Sr2NiCu3P4 [P-4m2] was studied in ML-r2SCAN, where its ρλ along the most favorable axis equals 12 ×10⁻¹⁶ Ω m².
Within ML-r2SCAN, ScTa2Ir3 [P-3m1] is found to have a ρλ along the most favorable axis of 10 ×10⁻¹⁶ Ω m².
Pd3NbSc2 [Cmmm] was studied in ML-r2SCAN, where its ρλ along the most favorable axis equals 9 ×10⁻¹⁶ Ω m².
Mn3Y(AsO4)6 [R3] was studied in ML-r2SCAN+U, where its ρλ along the most favorable axis equals 109 ×10⁻¹⁶ Ω m².
Within ML-r2SCAN, YCo5Ga4 [P4/mmm] is found to have a ρλ along the most favorable axis of 17 ×10⁻¹⁶ Ω m².
Within ML-r2SCAN, Fe2Ni3 [Fdd2] is found to have a ρλ along the most favorable axis of 10 ×10⁻¹⁶ Ω m².
Within ML-r2SCAN, CaLiCoP2 [Cmmm] is found to have a ρλ along the most favorable axis of 17 ×10⁻¹⁶ Ω m².
Within ML-r2SCAN, La2AuIn3 [Pmc21] is found to have a ρλ along the most favorable axis of 30 ×10⁻¹⁶ Ω m².
NbVCAs [P-6m2] was studied in ML-r2SCAN, where its ρλ along the most favorable axis equals 13 ×10⁻¹⁶ Ω m².
Within ML-r2SCAN, NdPt2Zn2 [C2/c] is found to have a ρλ along the most favorable axis of 15 ×10⁻¹⁶ Ω m².
SrAu2Pd [R-3m] was studied in ML-r2SCAN, where its ρλ along the most favorable axis equals 18 ×10⁻¹⁶ Ω m².
Ba4VZn4CN [P-31m] was studied in ML-r2SCAN, where its ρλ along the most favorable axis equals 24 ×10⁻¹⁶ Ω m².
TaAl2Cu4Ag2Pd24 [P2/m] was studied in ML-r2SCAN, where its ρλ along the most favorable axis equals 12 ×10⁻¹⁶ Ω m².
Within ML-r2SCAN, Hf2ZrMo12 [P2/m] is found to have a ρλ along the most favorable axis of 9 ×10⁻¹⁶ Ω m².
NbLa2Cu [P4/mmm] was studied in ML-r2SCAN, where its ρλ along the most favorable axis equals 11 ×10⁻¹⁶ Ω m².
Within ML-r2SCAN, ThZn [Cmcm] is found to have a ρλ along the most favorable axis of 11 ×10⁻¹⁶ Ω m².
Within ML-r2SCAN, BaMg2Pt4Al [R-3m] is found to have a ρλ along the most favorable axis of 14 ×10⁻¹⁶ Ω m².
Within ML-r2SCAN, LaRhGa6 [R32] is found to have a ρλ along the most favorable axis of 18 ×10⁻¹⁶ Ω m².
Al18V7Co7Ru [P2/m] was studied in ML-r2SCAN, where its ρλ along the most favorable axis equals 25 ×10⁻¹⁶ Ω m².
SrCo2SbAs [P4/nmm] was studied in ML-r2SCAN, where its ρλ along the most favorable axis equals 13 ×10⁻¹⁶ Ω m².
Ti5GeSi2 [I4/mcm] was studied in ML-r2SCAN, where its ρλ along the most favorable axis equals 16 ×10⁻¹⁶ Ω m².
Y2Zn3Al [Pmm2] was studied in ML-r2SCAN, where its ρλ along the most favorable axis equals 10 ×10⁻¹⁶ Ω m².
Within ML-r2SCAN, Y2Pd4CuB3 [P-4m2] is found to have a ρλ along the most favorable axis of 11 ×10⁻¹⁶ Ω m².
LiCaLa4Pt2 [I-42m] was studied in ML-r2SCAN, where its ρλ along the most favorable axis equals 27 ×10⁻¹⁶ Ω m².
Within ML-r2SCAN, Mg3In4Sn4 [C2/m] is found to have a ρλ along the most favorable axis of 11 ×10⁻¹⁶ Ω m².
VWSe4 [P-6m2] was studied in ML-r2SCAN+rVV10, where its ρλ along the most favorable axis equals 217 ×10⁻¹⁶ Ω m².
Sr6PtIr [C2/m] was studied in ML-r2SCAN+rVV10, where its ρλ along the most favorable axis equals 30 ×10⁻¹⁶ Ω m².
Sc2Zr3NbN6 [C2/m] was studied in ML-r2SCAN, where its ρλ along the most favorable axis equals 10 ×10⁻¹⁶ Ω m².
HfMg3NiRu2Rh12 [P-1] was studied in ML-r2SCAN, where its ρλ along the most favorable axis equals 11 ×10⁻¹⁶ Ω m².
FeSe2 [P63/mmc] was studied in ML-r2SCAN+rVV10, where its ρλ along the most favorable axis equals 20 ×10⁻¹⁶ Ω m².
Within ML-r2SCAN, Mg3Ta2Zn8Rh2Au4 [Immm] is found to have a ρλ along the most favorable axis of 13 ×10⁻¹⁶ Ω m².
V3Fe3Si2 [R32] was studied in ML-r2SCAN, where its ρλ along the most favorable axis equals 16 ×10⁻¹⁶ Ω m².